# Estimates from a network trained on simulations for materials that may not exist

Formula  Method  Remark  Electron barrier height [eV]
Sn(101) contact on AgCoO2(0001)  ML-r²SCAN+rVV10 with HSE06 band edges  this method failed a lab check  1.36
LaB6(111) contact on BaO2H2(001)  ML-r²SCAN+rVV10 with HSE06 band edges  this method failed a lab check  2.58
Fm-3m Th(111) on P-421m BaS3(001)  ML-r²SCAN+rVV10 with HSE06 band edges  this method failed a lab check  0.52
CoGa(110) contact on NaMgF3(101)  ML-r²SCAN+rVV10 with HSE06 band edges  this method failed a lab check  3.93
Pm-3m ScAl3(100) on P-4m2 Si3Ge(112) [diamond structure (110)]  ML-r²SCAN+rVV10 with HSE06 band edges  this method failed a lab check  0.39
β-W(111) contact on ε-GaSe(0001)  ML-r²SCAN+rVV10 with HSE06 band edges  this method failed a lab check  0.88
Hf3Ge2(110) contact on InAs(110)  ML-r²SCAN+rVV10 with HSE06 band edges  this method failed a lab check  -0.35
YRh2(111) contact on Ag3AsS4(010)  ML-r²SCAN+rVV10 with HSE06 band edges  this method failed a lab check  0.56
P63/mmc Ti(0001) on P21/m HfSe3(10-1), fit 2  ML-r²SCAN+rVV10 with HSE06 band edges  this method failed a lab check  0.31
LaMg2(111) contact on KI(100)  ML-r²SCAN+rVV10 with HSE06 band edges  this method failed a lab check  0.85
PrHg(100) contact on Cu3VS4(110)  ML-r²SCAN+rVV10 with HSE06 band edges  this method failed a lab check; 4f levels left out  0.49
I41md NbP(001) on Fm-3m NaCl(100), fit 2  ML-r²SCAN+rVV10 with HSE06 band edges  this method failed a lab check  1.13
Fm-3m NbN(100) on P-3m1 ZrS2(0001)  ML-r²SCAN+rVV10 with HSE06 band edges  this method failed a lab check  0.23
TaNi3(010) contact on AgIn5Se8(001)  ML-r²SCAN+rVV10 with HSE06 band edges  this method failed a lab check  0.50
Bi3Se4(0001) contact on cubic ZrO2(111)  ML-r²SCAN+rVV10 with HSE06 band edges  this method failed a lab check  1.80
YSb(100) contact on Ba3P2O8(0001)  ML-r²SCAN+rVV10 with HSE06 band edges  this method failed a lab check  4.22
Mo(110) contact on SrHBr(001)  ML-r²SCAN+rVV10 with HSE06 band edges  this method failed a lab check  1.42
Ru2B3(10-12) contact on CsS(101)  ML-r²SCAN+rVV10 with HSE06 band edges  this method failed a lab check  1.69
Al(100) contact on InGa3N4(010) [wurtzite (11-20)]  ML-r²SCAN+rVV10 with HSE06 band edges  this method failed a lab check  0.07
1T'-MoTe2(001) contact on MnO(100)  ML-r²SCAN+rVV10 with HSE06 band edges  this method failed a lab check  2.01
TiAl(101) contact on TeO3(0001)  ML-r²SCAN+rVV10 with HSE06 band edges  this method failed a lab check  -0.25
NbP(001) contact on cubic HfO2(110)  ML-r²SCAN+rVV10 with HSE06 band edges  this method failed a lab check  1.38
Pd2B(101) contact on CaMg2N2(0001)  ML-r²SCAN+rVV10 with HSE06 band edges  this method failed a lab check  2.62
P63/mmc Pr(0001) on F-43m GaAs(110)  ML-r²SCAN+rVV10 with HSE06 band edges  this method failed a lab check; 4f levels left out  0.64